Neither calculated nor measured, every value below is a machine-learned model's estimate of what the named method would find. Some random noise has been added.

Checked the ML-estimated HSE complex binding energy for neutral defects (isolated defects minus complex) for V(O)–Se(O) in B1 MgO and got about 0.0 eV.
With the ML-estimated HSE functional, the binding energy of the complex (positive means attraction) for neutral pair from neutral constituents for interstitial Pt next to interstitial S in alpha-quartz GeO2 (P3121) works out to about 4.79 eV.
The short answer is that the ML-estimated HSE incremental interstitial binding energy for the complex formed when the Au interstitial joins a cluster of two Te substituted next to a vacancy in α-germanium (remark: all defects neutral) is about 3.2 eV.
For the dopant-decorated vacancy In3V in diamond-cubic Ge (Fd3̄m) with interstitial Co attached (remark: all defects neutral), the interstitial trapping energy expected from ML-estimated HSE is about 1.4 eV.
For a system consisting of As on Ge's site next to Fe on Ge's site in zinc-blende SiGe (F-43m, an ordered alloy), the ML-estimated HSE binding energy of the complex (neutral defects, positive if bound) is 1.26 eV.
Going by ML-estimated r²SCAN, the segregation energy (final minus initial energy as the dopant leaves the semiconductor interior for the best interface site) for an extra S atom between lattice sites at an interface site in the Y<sub>2</sub>Au (relaxed from COD 2018284)/Si(110) stack (remark: an idealized interface) should be -3.7 eV.
In ML-estimated r²SCAN, the relaxed adhesion energy (work per area to split the interface, minimized over which surface keeps the impurity) associated with Ir(111) on B-type pentoxide-type Ta<sub>2</sub>O<sub>5</sub>(110) with 10.9 O atoms per square nanometre between them (remark: not checked against measurements) is about 0.2 J/m^2.
According to ML-estimated r²SCAN, the interface segregation energy for a single Ti interstitial where Mo<sub>3</sub>Ga (relaxed from COD 4003990) meets Si(110) (remark: an idealized interface) equals -1.5 eV.
For the Mnᵢ-Au(Si) associate in zinc-blende Si₀.₅Ge₀.₅ (alloy with ordered site occupancy), the association energy (neutral defects, isolated defects minus complex) at the ML-estimated HSE level of theory is 1.5 eV.
Here the work of adhesion (energy per area to part the interface into relaxed surfaces, leaving the impurity where the energy is lower) for a layer of TiAl(101) on a substrate of rutile-type IrO<sub>2</sub>(100) with an amount of F equivalent to 2/3 ML sandwiched between them (remark: this method has passed no lab check, and failed one on pairs that react) is given by ML-estimated r2SCAN+rVV10 as 3.63 J/m^2.
Applied to the Ag<sub>i</sub>–Li<sub>i</sub> pair in α-Ge, ML-estimated HSE gives the binding energy E<sub>b</sub> (neutral defects, positive = bound) as 1.0 eV.
ML-estimated r²SCAN impurity-modified work of separation for the In(101)/TaN(110) (rock salt type) interface after the addition of a sheet density of 3.7e14 Si atoms per cm² (remark: not checked against measurements): about 1.39 J/m^2.
If you need the segregation energy (best interface site versus semiconductor bulk, negative values favour pile-up) for As on a host lattice site at the junction of CoSi<sub>2</sub> and Ge(001) (remark: an idealized interface), ML-estimated r²SCAN gives -1.0 eV.
Density functional theory with ML-estimated r²SCAN puts the segregation energy (best interface site versus semiconductor bulk, negative values favour pile-up) for Sb substituting for Si in the interfacial region of ZrMo<sub>2</sub>/SiGe(001) (remark: an idealized interface) at -1.1 eV.
For a system consisting of Sn(100) on anti-anatase-type Mo<sub>2</sub>N(101) with 11.8 H atoms per square nanometre trapped beneath the film (remark: this method has passed no lab check, and failed one on pairs that react), the ML-estimated r2SCAN+rVV10 relaxed work of separation (cost per unit area of detaching the film, with the impurity on the more favourable face) is 0.76 J/m^2.
For β-YF3-type YF<sub>3</sub>(111) coated with Ni(001), with 1.7 O atoms per square nanometre at the boundary (remark: this method failed a lab check: a work of adhesion's change between two substrates), the relaxed interfacial work of separation at the ML-estimated r2SCAN+rVV10 level of theory is 1.03 J/m^2.
ML-estimated HSE interstitial trapping energy for a single Ru interstitial held at a monovacancy with two Ge substituted in its first shell in elemental silicon (remark: all defects neutral): 4.1 eV.
Estimated solute segregation energy (energy with the dopant at its preferred interface site less that with it in the semiconductor) for substitutional Te at the interface of Si(111) with an overlayer of ScSi (remark: an idealized interface) (ML-estimated r²SCAN): -1.8 eV.
